A fitted model's guesses for possibly hypothetical materials

With ML-r²SCAN, we obtain for Mg5Co4Ni5Pd2 (space group Cm) a plasma frequency of 4.22 eV.

With ML-r²SCAN, we obtain for Sr2Pd3Sn4 (space group Fmmm) a plasma frequency of 3.86 eV.

Calculations on Ca2Au2Pt (space group P4/mbm) with ML-r²SCAN yield a plasma frequency of 4.39 eV.

With ML-r²SCAN, we obtain for Ni4AuAl (space group Cmmm) a plasma frequency of 4.48 eV.